Formula	Symmetry	Theory	Remark	Result
NbTe2 (20-1) (C2/m) on top of WP2 (010) (Cmc21)	-	ML-r2SCAN+rVV10	this method failed a lab check	work of separation 0.44 J/m²
Ga0.9375Al0.0625N/In0.25Al0.125Ga0.625N heterojunction, strained to In0.125Ga0.875N (10−10)	-	ML-HSE06 + spin-orbit coupling	this method failed a lab check	band offset VBM(Al0.0625Ga0.9375N) − VBM(In0.25Al0.125Ga0.625N) -0.08 eV
non-crystalline Si0.58La0.42Ox	-	ML-HSE06	a learned potential made the glass	predicted E_g including tail states 5.78 eV
monoclinic Zn3OCl4	Cc	ML-r2SCAN	-	predicted electronic band gap 3.54 eV
non-crystalline silicon scandium strontium oxynitride (Si0.51Sc0.44Sr0.05O0.957N0.515)	-	ML-r2SCAN	a learned potential made the glass	predicted E_g including tail states 3.16 eV
Ba2BiSbO6 (10-11) (R-3) on top of SrS (100) (Fm-3m)	-	ML-r2SCAN+rVV10	this method failed a lab check	work of separation 0.63 J/m²
amorphous Nb0.9Hf0.1O2.45 on monolayer WS2	-	ML-r2SCAN with hybrid band edges	a learned potential made the glass; this method failed a lab check	electron barrier height 0.00 eV
monoclinic Sr2Ac2AlInS8	P21/m	ML-r2SCAN+rVV10	-	modulus of rigidity 27.4 GPa